Machine-learning estimates for materials that may not exist (not calculations).

Calculations on ScC3Bi4 (R3m) with ML-r²SCAN+rVV10 yield an estimated band gap of 0.0 eV.

With ML-r²SCAN+U, we obtain for MgV2B2O6 (Pnnm) an estimated band gap of 2.8 eV.

Calculations on CoZrSr (P4/nmm) with ML-DFT-r2SCAN yield an estimated band gap of 0.0 eV.

Calculations on SnAlNi6 (P4/mmm) with ML-DFT-r2SCAN yield an estimated band gap of 0.0 eV.

With ML-DFT-r2SCAN, we obtain for In2ScLa9 (P4/mmm) an estimated band gap of 0.0 eV.

With ML-r²SCAN+U+rVV10, we obtain for Mo4Be3O15 (Cc) an estimated band gap of 3.6 eV.

With ML-DFT-r2SCAN, we obtain for Sr8Ge8BAsPt14 (P21/m) an estimated band gap of 0.0 eV.

With ML-r²SCAN+rVV10, we obtain for Fr4K8H3Br9 (P3) an estimated band gap of 3.7 eV.

Calculations on Ca2NaIBr2ClF (P2_1/m) with ML-r²SCAN+rVV10 yield an estimated band gap of 4.6 eV.

With ML-r²SCAN+rVV10, we obtain for HfGaBiO5 (C2/c) an estimated band gap of 2.8 eV.

Calculations on SmTl2Ge2S7 (C2/c) with ML-r²SCAN+rVV10 (remark: 4f levels left out) yield an estimated band gap of 2.2 eV.

With ML-DFT-r2SCAN, we obtain for Rh5ThAs2 (Immm) an estimated band gap of 0.0 eV.